Crystal & Space group & System & Functional & Remark & Formation energy E_f of the defect with charge 0 for a Fermi level at the top of the valence band [eV] \\
\hline
barium aluminum niobate (Ba2AlNbO6) & Fm-3m, #225 & missing oxygen atom (v(O)), at the allowed chemical potentials that minimize its formation energy & ML-r2SCAN with HSE06 band edges & further charges may be stable & 1.90 \\
tantala (Ta2O5) & Cm, #8 & tungsten-on-tantalum substitution (W(Ta)), at the allowed chemical potentials that minimize its formation energy & ML-r2SCAN with HSE06 band edges & further charges may be stable & 2.05 \\
InAs & F-43m & Be on In's site, in the growth that favours it most & ML-r2SCAN+rVV10 with HSE06 band edges & further charges may be stable & 0.78 \\
trirutile-type magnesium tantalate & - & missing tantalum atom (v(Ta)), at the allowed chemical potentials that minimize its formation energy & ML-r2SCAN with HSE06 band edges & further charges may be stable & 7.41 \\
palladium(II) sulfide (PdS) & P42/m, #84 & hydrogen-on-sulfur substitution (H(S)), at the allowed chemical potentials that minimize its formation energy & ML-r2SCAN with HSE06 band edges & further charges may be stable & 1.24 \\
LiGaGe & F-43m, #216 & aluminum-on-gallium substitution (Al(Ga)), at the allowed chemical potentials that minimize its formation energy & ML-r2SCAN with HSE06 band edges & further charges may be stable & 0.04 \\
ordered SrGeAs0.5P1.5 & C2, #5 & arsenic-on-phosphorus antisite defect (As(P)), at the allowed chemical potentials that minimize its formation energy & ML-r2SCAN with HSE06 band edges & further charges may be stable & 0.06 \\
Pt2PbS6 & C2/m, #12 & chlorine-on-sulfur substitution (Cl(S)), at the allowed chemical potentials that minimize its formation energy & ML-r2SCAN+rVV10 with HSE06 band edges & further charges may be stable & 0.99 \\
ordered CdTe0.2S0.8 & I-4m2, #119 & dysprosium-on-cadmium substitution (Dy(Cd)), at the allowed chemical potentials that minimize its formation energy & ML-r2SCAN+rVV10 with HSE06 band edges & further charges may be stable & 1.42 \\
HgZn2S3 & Fdd2, #43 & aluminum-on-zinc substitution (Al(Zn)), at the allowed chemical potentials that minimize its formation energy & ML-r2SCAN with HSE06 band edges & further charges may be stable & 0.79 \\
C12H7NO3 & P-1, #2 & carbon-on-nitrogen antisite defect (C(N)), at the allowed chemical potentials that minimize its formation energy & ML-r2SCAN with HSE06 band edges & further charges may be stable & 1.35 \\
ordered CaSn0.5Si0.5As2 & I-4, #82 & silicon-on-tin antisite defect (Si(Sn)), at the allowed chemical potentials that minimize its formation energy & ML-r2SCAN+rVV10 with HSE06 band edges & further charges may be stable & 0.14 \\
Sc2Si2O7 & Fd-3m & Ni on Sc's site, in the growth that favours it most & ML-r2SCAN with HSE06 band edges & further charges may be stable & 1.42 \\
ErMoO4Cl & C2/m, #12 & interstitial hydrogen atom (H(i)), at the allowed chemical potentials that minimize its formation energy & ML-r2SCAN with HSE06 band edges & further charges may be stable & 1.44 \\
Cr7AlO12 & P-1, #2 & nitrogen-on-oxygen substitution (N(O)), at the allowed chemical potentials that minimize its formation energy & ML-r2SCAN with HSE06 band edges & further charges may be stable & 2.14 \\
Ba2InSiP & P21/m, #11 & indium-on-barium antisite defect (In(Ba)), at the allowed chemical potentials that minimize its formation energy & ML-r2SCAN+rVV10 with HSE06 band edges & further charges may be stable & 1.57 \\